Estimates for ideal, clean interfaces

{"compound": "Nb(111) covered by ZrSi2(021)", "method": "ML-r²SCAN+rVV10", "ideal work of separation [J m-2]": 4.1}